Neural-network predictions for possibly hypothetical materials.

When amorphous Co78B13Ti9 is calculated with ML-r2SCAN (remark: a learned potential made the glass; the modulus is about 15% above a fully relaxed glass's), the Young's modulus of elasticity is 164 GPa.